Y2O3(10-11) slab (P-3m1), from the bulk band edges by ML-DFT (r2SCAN) => ionization potential 6.15 eV
NaPb5ScO12 (P21/m) by ML-r²SCAN+rVV10 => hole mass 4.3 m_e
KClC4O4F2 (Cc) by ML-hybrid DFT (HSE06) => predicted band gap 4.63 eV
ThMgSbN (P4/nmm), interstitial N by ML-r²SCAN with HSE06 band edges (remark: further charges may be stable) => transition level above valence band (0/-1) 0.31 eV